Estimates, from a fitted model

Columns: ML-estimated fundamental gap [eV]; ML-estimated bulk modulus K [GPa]
Sm0.9Tm0.1N: 1.4 160
Sm3Y9In4S24: 1.8 77
Li2CuSn3S8: 1.2 56
Eu1.99Dy0.01CoO4.13: 2.6 140
Na2Li2B2S5: 3.6 23.3
KCdSiS3: 3.2 28.4
Gd2Cr2In6Se15: 0.9 51
Mg4SiS6: 4.3 58